Machine-learning estimates for materials that may not exist:

tetragonal MgSr2O2Br2 in I4/mmm by ML-DFT-HSE06 → predicted band gap 4.93 eV
La17Bi6ScO36 in P1 by ML-DFT-r2SCAN → formation energy -3.06 eV/atom
a-C78Si16N6 (2.705 g/cm3) by ML-r2SCAN+rVV10 (remark: a learned potential made the glass) → Young's modulus 309 GPa
orthorhombic PtZrSc2(001) surface in Cmcm by ML-DFT-PBEsol → work function 3.52 eV
KRb3Mn2Cr4S12 in P1, neutral Mn vacancy, Mn-rich by ML-r2SCAN+rVV10 → formation energy 3.37 eV
junction between SiGe (18.75% Ge) and Pt, strained to Si (001) by ML-HSE06+SOC (remark: this method failed a lab check) → hole barrier from the first layer into the second 0.01 eV
rhombohedral AlTlSb2 in R3m by ML-r2SCAN and r2SCAN+rVV10 → electronic permittivity 15.5
monoclinic Zn4Ag4H8ClF3 in Cm by ML-DFT-r2SCAN → bulk modulus 38.5 GPa